Neural-network predictions for materials that may not exist (not calculations).

Fm-3m MgO(100) on P-3m1 La2O3(01-11) was studied in ML-r²SCAN+rVV10, where its interface dipole equals 0.11 eV. Within ML-r²SCAN+rVV10, WB<sub>2</sub>(0001) grown on trigonal La<sub>2</sub>O<sub>3</sub>(0001) is found to have an interface dipole of 2.49 eV. Within ML-r²SCAN+rVV10, V<sub>3</sub>Sb(100) grown on OsAs<sub>2</sub>(010) is found to have an interface dipole of -1.34 eV. P6/mmm MgB2(10-11) on Fd-3m Si(111) was studied in ML-r²SCAN+rVV10, where its interface dipole equals -1.19 eV.